Machine-learning estimates for real and hypothetical materials

Crystal & Symmetry & System & Functional & Remark & Result \\
\hline
Au3Zn on CdTe(001) & - & - & ML-r2SCAN with HSE06 band edges & this method failed a lab check & n-type SBH 0.4 eV \\
Ra15Sb10OF6 & I4/mcm, #140 & migration of the F vacancy, ion charge: -1, path: the easiest & ML-HSE06 on a learned potential's paths & - & activation energy for migration 1.6 eV \\
BaGa5Ni22Ir4 & Pm & - & ML-DFT (PBEsol) & - & shear modulus 76 GPa \\
cesium rubidium americium bromide (Cs2RbAmBr6) & Fm-3m, #225 & - & ML-r2SCAN+rVV10 & - & effective mass of a hole (m*h) 7 m_e \\
GaZr2Sb2 & P-3m1 & - & ML-r2SCAN+rVV10 & - & estimated energy band gap 0.0 eV \\
Rb2SiSe2S & C2/m, #12 & - & ML-r2SCAN and r2SCAN+rVV10 & - & static dielectric constant 6.4 \\
trirutile zinc antimonate & - & W(Sb), Δμ at the growth limit of lowest defect ΔHf & ML-r2SCAN with HSE06 band edges & further charges may be stable & ΔHf (EF = E_VBM + Eg/2) -0.3 eV \\
FrZn2F6 & P-31m & - & ML-r2SCAN meta-GGA & - & shear modulus 14 GPa \\
Ti49Se42Ge9 glass & - & - & ML-r2SCAN with HSE06's shift & a learned potential made the glass; this method failed a lab check & estimated optical band gap (Tauc) 2.3 eV \\
C6H4N10S2Mg & C2/c, #15 & - & ML-r2SCAN+rVV10 & - & CBM effective mass 6 m_e \\
cubic Mo3Ga (111) grown on cubic GaAs (111)B, fit 3 & - & - & ML-r2SCAN+rVV10 & this method failed a lab check & ideal work of separation (W_sep) 3.7 J/m^2 \\
Np4OTe9I4 & C2/c, #15 & - & ML-HSE06 hybrid DFT & - & estimated energy band gap 0.7 eV \\